Surrogate-model predictions

With surrogate r²SCAN, we obtain for the Ca–vacancy pair moving on the Rh sublattice in Rh a migration barrier of 1.98 eV.

With ML-estimated r²SCAN, we obtain for interstitial Mn ($\mathrm{Mn_{i}}$) diffusion in rhombohedral LiTaO$_{3}$ (q=+1) a migration barrier of 1.29 eV.

Calculations on the H–vacancy pair moving on the Cu sublattice in Cu with ML-estimated r²SCAN yield a migration barrier of 0.65 eV.

Calculations on the N–vacancy pair moving on the Si sublattice in 3C-SiC (q=0) with ML-estimated r²SCAN yield a migration barrier of 6.35 eV.

With estimated r²SCAN, we obtain for the Cl–vacancy pair moving on the N sublattice in zinc blende BN (q=-1) a migration barrier of 7.26 eV.

With surrogate r²SCAN, we obtain for the Co–vacancy pair moving on the Ge sublattice in Ge (q=+2) a migration barrier of 1.16 eV.

With ML-r²SCAN, we obtain for Br migration by the interstitial mechanism in C (space group Fd-3m) (diamond-cubic, charge 0) a migration barrier of 4.94 eV.

With ML-r²SCAN, we obtain for interstitial Sb ($\mathrm{Sb_{i}}$) diffusion in aluminum arsenide (AlAs) (q=-1) a migration barrier of 0.89 eV.

Calculations on As migration by the vacancy mechanism in ZnTe (space group F-43m) (zinc-blende, on Te's site, paired with a vacancy of Te, charge +2) with ML-r²SCAN yield a migration barrier of 1.42 eV.

With surrogate r²SCAN, we obtain for interstitial Se ($\mathrm{Se_{i}}$) diffusion in bixbyite In$_{2}$O$_{3}$ (q=0) a migration barrier of 1.22 eV.

Calculations on the Te–vacancy pair moving on the O sublattice in anatase TiO$_{2}$ (q=0) with ML-estimated r²SCAN yield a migration barrier of 2.86 eV.

Calculations on interstitial Re ($\mathrm{Re_{i}}$) diffusion in β-Si$_{3}$N$_{4}$ (q=+1) with ML-predicted r²SCAN yield a migration barrier of 1.07 eV.